ML-r2SCAN+U gives MgMnV5O12 in P1 a me* of 5.6 m0.
ML-r2SCAN+rVV10 predicts that orthorhombic (FH4)2C2O4·H2O in P21212, No. 18 has a me* of 2.30 m0.
ML-r2SCAN+U gives GaCoBiSbO7 in P-1 a me* of 14.9 m0.
ML-r2SCAN predicts that orthorhombic Ca3BF9 in Pnma, No. 62 has a me* of 0.64 m0.
ML-r2SCAN+rVV10 gives Cs15Al2Cd3As6P3 in Pc a me* of 0.36 m0.
ML-r2SCAN+rVV10 predicts that C6H5FN2O4 in Pc has a me* of 7.4 m0.
ML-r2SCAN+rVV10 predicts that trigonal BiCaNaCl6 in P-31c, No. 163 has a me* of 1.88 m0.
ML-r2SCAN gives monoclinic ZnCa11C24 in Pm, No. 6 a me* of 0.76 m0.
ML-r2SCAN+U predicts that orthorhombic TiAsO4 in Cmcm, No. 63 has a me* of 2.41 m0.
ML-r2SCAN gives monoclinic PtNiY2O6 in P21/c, No. 14 a me* of 2.9 m0.
ML-r2SCAN+U predicts that Ti3Cr(PO4)6 in R3 has a me* of 13.0 m0.
ML-r2SCAN+U predicts that Ca2TaAlO6 in P21/c has a me* of 1.51 m0.
ML-HSE06 with spin-orbit coupling where it matters, over all directions predicts that orthorhombic Mg3CaO6 in Cmmm, No. 65 has a me* of 1.10 m0.
ML-r2SCAN+U predicts that Ca6Sc3Al2FeO18 in C2/c has a me* of 7.8 m0.
ML-r2SCAN+rVV10 gives monoclinic Bi3YTe6 in P21/m, No. 11 a me* of 0.54 m0.
ML-r2SCAN predicts that monoclinic BiTl3S3 in P2/c, No. 13 has a me* of 0.30 m0.
ML-r2SCAN+rVV10 gives orthorhombic Zn2Ba5P6 in Pbam, No. 55 a me* of 0.58 m0.
ML-r2SCAN gives tetragonal TiZn2O4 a me* of 2.11 m0.
ML-r2SCAN+rVV10 gives triclinic Mg2AlO5B in P-1, No. 2 a me* of 0.46 m0.
ML-r2SCAN+rVV10 gives trigonal NaRbCsSb in P-3m1, No. 164 a me* of 0.178 m0.
ML-r2SCAN gives monoclinic Mo2Hg2O7 in P2/c, No. 13 a me* of 1.79 m0.
ML-r2SCAN+rVV10 gives layered double perovskite CdBi2Cs4Cl12 a me* of 0.64 m0.
ML-r2SCAN gives monoclinic RhLaTeO6 in C2, No. 5 a me* of 3.3 m0.
ML-r2SCAN+rVV10 predicts that triclinic C13H17BrN2O in P-1, No. 2 has a me* of 6.5 m0.